# Neural-network predictions (not simulated directly)

ML-r²SCAN and r²SCAN+rVV10 run on ScTlTe2 in R-3m, #166 finished: electronic permittivity = 10.9
ML-HSE run on Ag3LiO2 in Ibam, #72 finished: electronic permittivity = 5.84
ML-r²SCAN run on TiMgPbBaO6 in P4mm, #99 finished: electronic permittivity by r2SCAN = 5.00
ML-r²SCAN and r²SCAN+rVV10 run on GaCd2AgS4 in P-1, #2 finished: electronic permittivity = 5.74
ML-HSE run on CaSr3Si4O12 in C2, #5 finished: electronic permittivity = 2.65
ML-r²SCAN run on cubic elpasolite YKCs2F6 finished: electronic permittivity = 2.13
ML-HSE run on NbSb3O8 in Cm finished: electronic permittivity = 4.63
ML-r²SCAN and r²SCAN+rVV10 run on BaSb2S4 in Cc, #9 finished: electronic permittivity = 7.02